1. ZrB2 on H-terminated diamond(110): ML-r²SCAN with HSE06 band edges (remark: this method failed a lab check) electron Schottky barrier 4.71 eV
2. Mn₂Au₃Pd (C2/m): ML-r2SCAN meta-GGA predicted E_gap 0.00 eV
3. SnFe₃Ge(0001) surface (R-3m): ML-r2SCAN meta-GGA electron work function 4.71 eV
4. Cu alloyed with I (T = 400 K): ML-r2SCAN meta-GGA segregation free energy at grain boundaries (ΔF_seg) -1.32 eV
5. SiTl on amorphous SiO2: ML-r2SCAN meta-GGA (remark: a learned potential made the glass; this method failed a lab check) effective work function 3.75 eV
6. MoSrBa₂O₆ (R-3), point defect V_O: ML-DD-RSH-CAM (remark: further charges may be stable) (0/1+) thermodynamic transition level above the valence band edge 4.46 eV
7. ordered In₀.₂Al₀.₈Sb(11-20) surface (R3m): ML-r²SCAN+rVV10 E_surf 0.69 J/m²
8. Ce3CuGeS7 (P63), (11-20) surface: ML-r2SCAN meta-GGA VBM depth below vacuum 4.39 eV
9. Hf₃AlP₅ (R-3m): ML-r2SCAN meta-GGA E_f -0.99 eV per atom
10. Cu(111) on top of CeO₂(110): ML-r²SCAN+rVV10 with HSE06 band edges electron Schottky barrier 0.94 eV
11. Cu(111) on top of anatase-structured TiO₂(101): ML-r²SCAN+rVV10 with HSE06 band edges electron Schottky barrier 0.15 eV
12. C6H12N2P2 (P21/c): ML-r²SCAN+rVV10 bulk modulus B_0 10.8 GPa